Within ML-HSE06 with spin–orbit coupling, In0.6875Ga0.3125As/AlAs0.25P0.75 on AlP0.4375Sb0.5625(001) (remark: this method failed a lab check) is found to have an electron barrier from In0.6875Ga0.3125As into AlAs0.25P0.75 of 0.41 eV.